According to ML-r2SCAN meta-GGA, (Ge,Ce)Ox-inserted amorphous SiO₂/HfO₂ at a cation dose of 3.6×10¹⁴ cm⁻² (50% Ge, 50% Ce) (remark: a learned potential made the glass; this method failed a lab check; the HfO2 is largely crystalline) has a ΔVT of -0.404 V.
At the ML-r2SCAN meta-GGA level, crystalline Cu/a-ZrO₂, with 4.5 interfacial O atoms per nm² (remark: a learned potential made the glass) shows an unrelaxed W_sep of 2.66 J/m².
At the ML-r2SCAN meta-GGA level, IrAu on amorphous Al2O3 (remark: a learned potential made the glass) shows an unrelaxed W_sep of 0.61 J/m².
At the ML-r2SCAN meta-GGA level, Ce3Pt2O8 in I4/mmm shows a K0 of 183 GPa.
According to ML-r2SCAN+rVV10, the PdBi₂/ML BiOBr contact has an unrelaxed work of adhesion of 0.28 J/m².
According to ML-r2SCAN on a learned potential's paths, O migration by the vacancy mechanism in Bi2Ti2O7 in Fd-3m (charge: -2, path: the easiest) has a migration barrier Em of 0.60 eV.
According to ML-r2SCAN+rVV10 with HSE06 band edges, the Ti₃C₂Cl₂/ML SnS₂ contact (remark: this method failed a lab check) has an Ec − EF at the interface of 0.25 eV.
According to ML-r2SCAN with hybrid band edges, an a-Be₀.₈Si₀.₂O₁.₂/ML MoS₂ gate stack (remark: a learned potential made the glass; this method failed a lab check) has an electron tunneling barrier of 3.46 eV.